Estimated by a model fitted to DFT

Formula  Theory  Remark  Work of separation W_sep [J m-2]
delafossite PtCoO2(0001) grown on trigonal TiS2(0001)  estimated r²SCAN+rVV10  this method failed a lab check: work of separation  3.29
hexagonal NiSb(10-11) grown on hexagonal WN(10-10)  estimated r²SCAN+rVV10  -  1.77
hexagonal Mg(0001) grown on hexagonal Na3P(0001)  estimated r²SCAN+rVV10  this method failed a lab check: work of separation  0.45
Cmcm ScSi(111) on R-3m CdCN2(01-12)  estimated r²SCAN+rVV10  this method failed a lab check: work of separation  1.32
P63/mmc AlTi4N3(0001) on Cmcm BaPd(111)  estimated r²SCAN+rVV10  -  2.6
P-3m1 AgScSe2(10-10) on P-31m CdAs2O6(10-11)  estimated r²SCAN+rVV10  -  1.21
Pnma Cr3C2(100) on P-6m2 WN(10-10)  estimated r²SCAN+rVV10  -  3.75
cubic V3Sb(100) grown on cubic PbSe(100)  estimated r²SCAN+rVV10  this method failed a lab check: work of separation  1.77
Rh(001)/Nb2C(01−11) interface  estimated r²SCAN+rVV10  this method has passed no lab check, and failed one on pairs that react  4.9
cubic Si(110) grown on rock-salt NaI(110)  estimated r²SCAN+rVV10  -  0.45
hexagonal Hf(10-11) grown on rhombohedral SrSn2As2(0001)  estimated r²SCAN+rVV10  -  1.71
Be(0001)/Al-ended Nb2AlC(0001) interface  estimated r²SCAN+rVV10  this method has passed no lab check, and failed one on pairs that react  2.75
hexagonal Nb2GaC(10-10) grown on half-Heusler TmNiSb(110)  estimated r²SCAN+rVV10  this method failed a lab check: work of separation  1.92
Pnma NiSi(111) on Pnnm CuSe2(010)  estimated r²SCAN+rVV10  -  1.86
orthorhombic CaAg(010) grown on orthorhombic Ag2SiO3(011)  estimated r²SCAN+rVV10  this method failed a lab check: work of separation  2.48
tetragonal FeNi(101) grown on hexagonal Pd2Si(0001)  estimated r²SCAN+rVV10  -  3.49